Machine-learning estimates, not calculations

crystal & space group & case & functional & E_bind for neutral defects (positive = bound) [eV] \\
\hline
monoclinic hafnium dioxide & P2_1/c & pair made of a Mo atom occupying a Hf lattice site and an In atom occupying a Hf lattice site & ML-predicted hybrid DFT (HSE06) & 2.98 \\